Estimates, from a fitted model

Each compound, then its ML-estimated Debye characteristic temperature [K]
Gd₀.₇Zr₀.₃ is 197
Pt3 Te1 is 169
cubic Li2 Mg1 Pt1 (F4̄3m) is 274
Ag1 Gd1 Pb1 is 212
Fe₀.₈₉Co₀.₁₁Sb₂S₄ is 241
Ge5 Ir3 Sc2 is 310
DyHg3 is 144
Cr₁.₁₄₉₅Be₀.₀₆₀₅Te₂ is 198
Be13 Pr1 is 890
Ba1 Cr2 Se4 is 228
Al1 Mg3 is 388
orthorhombic Ga2 Pt1 Tm1 (Cmcm) is 270
Fe5 Ga3 O12 is 586
orthorhombic P2 Pt1 Y1 (Immm) is 329
Ta₃Al₀.₈₉₁Cd₀.₀₀₉ is 257
hexagonal Rh3 Si2 Tb1 (P6/mmm) is 446
Fe1 Sm6 Te2 is 194
Hf1 Ta3 is 205
La₃Ni₂B₂N₀.₅₈P₂.₃₂ is 310
As1 Mg1 is 323
cubic O8 Te2 Ti1 (P2₁3) is 447
tetragonal La1 Sb1 Zn1 (I4/mmm) is 278
SrLa2NiO5 is 361
Ca₀.₂PPd₃Sr₀.₈ is 233